# A fitted model's guesses for known or invented materials

When monoclinic cesium lanthanum fluoride Cs3LaF6 [#12] is calculated with ML-r2SCAN meta-GGA, the mean electron effective mass is 0.53 m_e. We ran ML-r2SCAN+rVV10 on C4H5N5S4 [P1] and found that its mean electron effective mass is 4.6 m_e. When orthorhombic cadmium lead bromide CdPb5Br12 [#62] is calculated with ML-r2SCAN+rVV10, the mean electron effective mass is 0.95 m_e. When K4CaCd3F12 [P4/m] is calculated with ML-r2SCAN meta-GGA, the mean electron effective mass is 0.56 m_e.